Output of a DFT surrogate for known or invented materials:

We ran ML-r2SCAN on CaAsO2I [P21/m] and found that its static dielectric constant is 10.

When Al_{Mg} in ordered Mg0.8Cd0.2S [I-4m2] is calculated with ML-DD-RSH-CAM (remark: further charges may be stable), the transition level above valence band (0/-1) is 4.8 eV.

When the Ni–Sn exchange defect in SnNiLa [Pnma] (charge: 0) is calculated with ML-r2SCAN, the energy to exchange two nearby atoms is 1.7 eV.

When the (1 0 1) AlHg2AgTe4 surface [I-42m] is calculated with ML-r2SCAN+rVV10, the ionization energy is 5.3 eV.

We ran ML-r2SCAN+rVV10 on the ZrTe2–single-layer Bi2Te3 interface and found that its unrelaxed work of separation is 0.3 J/m².

We ran ML-r2SCAN with hybrid band edges on amorphous Al0.8Ta0.2O1.03N0.44 on GaN (remark: a learned potential made the glass; this method failed a lab check) and found that its electron barrier is 1.7 eV.

When HfZr2IrCu2Mg3 [Amm2] is calculated with ML-r2SCAN, the bulk modulus is 105 GPa.

When Gd2BaO4 [C2/c] is calculated with ML-r2SCAN, the electron effective mass is 0.9 electron masses.

When the (10-14) surface of Sc3InS6 [R3] (from the bulk band edges) is calculated with ML-HSE06, the ionization energy is 6.8 eV.

We ran ML-r2SCAN+rVV10 on amorphous InAlGaSnOx (In:Al:Ga:Sn = 72:18:8:2) (remark: a learned potential made the glass) and found that its formation energy is -2.0 eV/atom.

When the (1 0 0) PrGa6Te4Pd2 surface [Amm2] is calculated with ML-RPBE, the adsorption energy of C by RPBE is 3.9 eV.

When amorphous silicon zirconium tin oxide (Si0.6Zr0.23Sn0.17O2) is calculated with ML-r2SCAN with HSE06's shift (remark: a learned potential made the glass; this method failed a lab check), the predicted Tauc gap is 5.2 eV.

We ran ML-r2SCAN on the PtGe/3C-SiC(110) metal-semiconductor junction and found that its interface energy is 1.6 J/m².

When amorphous Si0.475B0.525:H (39 at.% H, mass density 1.553 g cm⁻³) is calculated with ML-r2SCAN+rVV10 (remark: a learned potential made the glass), the Young's modulus is 43 GPa.

We ran ML-r2SCAN+rVV10 with HSE06 band edges on the Hf-terminated SrHfO3(010)/Mo(110) interface and found that its electron barrier is 1.9 eV.

When the (1 1 1) Co3TiC surface [Pm-3m] is calculated with ML-r2SCAN, the surface energy is 2.4 J/m².

When the HfOs/AlP(110) metal-semiconductor junction is calculated with ML-r2SCAN, the interface energy is 1.2 J/m².

We ran ML-r2SCAN on the (001) surface of Au2Th3Mn5N10 [C2/m] and found that its surface energy is 1.1 J/m².

We ran ML-r2SCAN+rVV10 on the 1T-TaS2–single-layer WSe2 interface and found that its unrelaxed work of separation is 0.3 J/m².

When lithium tellurite (Li2TeO3) [C2/c] is calculated with ML-r2SCAN+rVV10, the electron effective mass is 1.5 electron masses.

We ran ML-r2SCAN on PbTeTlF10 [P21/c] and found that its electron effective mass is 1.9 electron masses.

When Hf2Mg4C [P-3m1] is calculated with ML-r2SCAN, quasi-harmonic to first order, the mean linear thermal expansion at 300 K by r2SCAN is 13 10⁻⁶/K.

When P_{i} in ordered InAs0.5P0.5 [I-42d] (in the growth limit that most favours this defect) is calculated with ML-r2SCAN+rVV10 with HSE06 band edges (remark: further charges may be stable), the formation energy with Fermi level in mid gap is 2.7 eV.

When NiIn4 [C2/m] is calculated with ML-r2SCAN, the formation energy is -0.1 eV per atom.

We ran ML-r2SCAN, quasi-harmonic to first order on WAlScO6 [P312] and found that its mean linear thermal expansion at 300 K by r2SCAN is 6 10⁻⁶/K.

When v_{Ni}[0] in Al4Pd2Ni13Ta [P4/m] (at the Ni-rich extreme) is calculated with ML-r2SCAN, the formation energy is 1.3 eV.

We ran ML-r2SCAN on Ti3Cd2O8 [P4332] (remark: without LO-TO splitting) and found that its highest zone-center phonon is 751 cm⁻¹.

When Ni4Mn3 [Pmm2] is calculated with ML-r2SCAN, the bulk modulus is 153 GPa.

When the Sc3CoC4/AlGaN2(0001) metal-semiconductor junction is calculated with ML-r2SCAN with HSE06 band edges (remark: this method failed a lab check), the electron barrier is 1.0 eV.

When the (011) surface of Sc4Al2O9 [P21/c] is calculated with an ML model of the study of adsorption in HSE06+D4 (starting from r2SCAN's structures), the adsorption energy of F by HSE06+D4 is -0.3 eV.

When the (211) surface of CaNa2O4 [I41/a] is calculated with ML-r2SCAN, the adsorption energy of CO by r2SCAN is -1.4 eV.

We ran an ML model of a learned potential on amorphous Si–As–Sb–Te (7 at.% Si, 21 at.% As, 24 at.% Sb and 48 at.% Te) and found that its density is 5.5 g/cm³.